Fm-3m CaO(100) on Fm-3m SrO(100) | ML-r2SCAN+rVV10 with HSE06 band edges | valence offset (film less substrate) -0.10 eV
zircon-type TbVO$_{4}$ (100)/cubic AlSb (110) junction | ML-r2SCAN+rVV10 with HSE06 band edges (remark: 4f levels left out) | valence offset (film less substrate) -3.95 eV
cubic ZnSe$_{2}$ (100)/orthorhombic V$_{2}$MoO$_{8}$ (010) junction | ML-r2SCAN+rVV10 with HSE06 band edges | valence offset (film less substrate) 1.62 eV
tetragonal Ca$_{4}$Sb$_{2}$O (001)/tetragonal CuGaSe$_{2}$ (101) junction | ML-r2SCAN+rVV10 with HSE06 band edges | valence offset (film less substrate) 0.72 eV
tetragonal SnO (001)/orthorhombic BaTiO$_{3}$ (100) junction, coincidence cell 2 | ML-r2SCAN+rVV10 with HSE06 band edges | valence offset (film less substrate) 2.53 eV
C2/c ZrMo2O8(11-1) on Pbca HfO2(010) | ML-r2SCAN+rVV10 with HSE06 band edges | valence offset (film less substrate) -0.11 eV
cubic SrF$_{2}$ (110)/eulytite-type Bi$_{4}$Ge$_{3}$O$_{12}$ (100) junction | ML-r2SCAN+rVV10 with HSE06 band edges | valence offset (film less substrate) -1.93 eV
orthorhombic TcP$_{3}$ (100)/zinc-blende ZnTe (100) junction | ML-r2SCAN+rVV10 with HSE06 band edges | valence offset (film less substrate) -0.03 eV
P4mm PbTiO3(210) on R-3c Al2O3(11-23) | ML-r2SCAN+rVV10 with HSE06 band edges | valence offset (film less substrate) 1.54 eV
hexagonal WSe$_{2}$ (0001)/PbHfO$_{3}$ (100) [P4mm] junction | ML-r2SCAN+rVV10 with HSE06 band edges | valence offset (film less substrate) 0.61 eV
cubic NaCl (100)/orthorhombic MoO$_{3}$ (100) junction | ML-r2SCAN+rVV10 with HSE06 band edges | valence offset (film less substrate) 1.94 eV
Imma Zn2SnO4(100) [spinel (110)] on P-3m1 SnS2(0001) | ML-r2SCAN+rVV10 with HSE06 band edges | valence offset (film less substrate) 0.31 eV
R-3m LaCuO2(11-20) on P42/mnm TiO2(100) | ML-r2SCAN+rVV10 with HSE06 band edges | valence offset (film less substrate) 2.10 eV
cubic PbS (110)/orthorhombic MgTe$_{2}$O$_{5}$ (001) junction | ML-r2SCAN+rVV10 with HSE06 band edges | valence offset (film less substrate) 1.05 eV
I-42m Zr3GeO8(101) on I-42d CuGaS2(110), fit 2 | ML-r2SCAN+rVV10 with HSE06 band edges | valence offset (film less substrate) -2.79 eV
SiC (110) [F-43m]/monoclinic As$_{2}$Se$_{3}$ (010) junction, coincidence cell 2 | ML-r2SCAN+rVV10 with HSE06 band edges | valence offset (film less substrate) -0.82 eV
ferroelectric orthorhombic HfO$_{2}$ (110)/cubic AlSb (110) junction | ML-r2SCAN+rVV10 with HSE06 band edges | valence offset (film less substrate) -4.06 eV
monoclinic Te$_{2}$O$_{5}$ (100)/tetragonal SnO$_{2}$ (100) junction, coincidence cell 2 | ML-r2SCAN+rVV10 with HSE06 band edges | valence offset (film less substrate) 0.35 eV
monoclinic Al$_{2}$O$_{3}$ (100)/orthorhombic BaMgF$_{4}$ (010) junction | ML-r2SCAN+rVV10 with HSE06 band edges | valence offset (film less substrate) 3.11 eV
hexagonal CdSe (0001)A/monoclinic Nb$_{2}$O$_{5}$ (111) junction | ML-r2SCAN+rVV10 with HSE06 band edges | valence offset (film less substrate) 2.40 eV
orthorhombic ThSe$_{2}$ (100)/cubic BaS (100) junction | ML-r2SCAN+rVV10 with HSE06 band edges | valence offset (film less substrate) -0.35 eV
pyroxene-type BiGaO$_{3}$ (010)/trigonal SiO$_{2}$ (10-10) junction | ML-r2SCAN+rVV10 with HSE06 band edges | valence offset (film less substrate) 1.58 eV
hexagonal BN (0001)/cubic SnTe (110) junction, coincidence cell 2 | ML-r2SCAN+rVV10 with HSE06 band edges | valence offset (film less substrate) -2.50 eV
cubic LiCl (100)/tetragonal MgTiO$_{3}$ (100) junction | ML-r2SCAN+rVV10 with HSE06 band edges | valence offset (film less substrate) -0.33 eV